amorphous Ge31Sb17S52 by ML-r2SCAN+rVV10 (remark: a learned potential made the glass) => density 3.82 g/cm³
amorphous hafnium aluminum oxynitride (Hf0.71Al0.29O1.172N0.456) by ML-r2SCAN+rVV10 (remark: a learned potential made the glass) => density 8.35 g/cm³
amorphous phosphorus hafnium oxynitride (P0.82Hf0.18O1.359N0.7) by ML-r2SCAN+rVV10 (remark: a learned potential made the glass) => density 3.78 g/cm³
amorphous Se0.56Ag0.41B0.03 by ML-r2SCAN+rVV10 (remark: a learned potential made the glass) => density 6.59 g/cm³
amorphous Si57Al39Sr4 oxynitride with 30% N by ML-r2SCAN+rVV10 (remark: a learned potential made the glass) => density 2.90 g/cm³
amorphous Sn0.56Zn0.25La0.19O1.66 by ML-r2SCAN+rVV10 (remark: a learned potential made the glass) => density 6.36 g/cm³
amorphous Sn0.78Ga0.17Al0.05Ox by ML-r2SCAN+rVV10 (remark: a learned potential made the glass) => density 6.30 g/cm³
amorphous Si0.44Ba0.27B0.16Y0.13O1.58 by ML-r2SCAN+rVV10 (remark: a learned potential made the glass) => density 3.80 g/cm³